Estimates for ideal, clean interfaces

## P-6m2 NbN(10-11) on Cmcm TaB(010)
ML-estimated r2SCAN+rVV10 results
work of separation (WoS): 4.28 J m-2

## film of orthorhombic Pd2B (010) on cubic LaPt2 (110)
ML-estimated r2SCAN+rVV10 results
work of separation (WoS): 3.2 J m-2

## film of bcc Nb (100) on 4H SiC (10-10)
ML-estimated r2SCAN+rVV10 results
remark: this method failed a lab check: work of separation
work of separation (WoS): 3.64 J m-2

## film of Li (110) on WO2 (111)
ML-estimated r2SCAN+rVV10 results
remark: this method has passed no lab check, and failed one on pairs that react
interfacial cleavage energy: 1.9 J m-2

## film of orthorhombic AlGaN2 (100) [wurtzite (11-20)] on zinc-blende AlSb (110)
ML-estimated r2SCAN+rVV10 results
work of separation (WoS): 1.01 J m-2

## film of hexagonal PdTe (0001) on trigonal SrMg2Sb2 (0001)
ML-estimated r2SCAN+rVV10 results
remark: this method failed a lab check: work of separation
work of separation (WoS): 1.72 J m-2

## film of hexagonal Sc5Ge3 (0001) on cubic GaAs (111)B
ML-estimated r2SCAN+rVV10 results
remark: this method failed a lab check: work of separation
work of separation (WoS): 2.47 J m-2

## film of tetragonal TaTe4 (100) on half-Heusler ThNiSn (110)
ML-estimated r2SCAN+rVV10 results
remark: this method failed a lab check: work of separation
work of separation (WoS): 1.25 J m-2